Crystal & Symmetry & Case & Theory & Remark & Result \\
\hline
film of trigonal CaSb2O6 (10-12) on tetragonal AgAuF4 (100) & - & - & ML-r2SCAN+rVV10 & this method failed a lab check & work of separation 0.90 J/m² \\
Cs2Ag2GeSe4 & Fddd & neutral Se vacancy, Se-rich & ML-r2SCAN+rVV10 & - & formation energy 1.73 eV \\
silver zinc diphosphate (Ag2ZnP2O7) & P42/mnm, No. 136 & - & ML-r2SCAN, averaged at 300 K, over all directions & - & average hole effective mass 5.3 mₑ \\
Al6CoNi3 & P422 & - & ML-r²SCAN & - & estimated E_gap 0.00 eV \\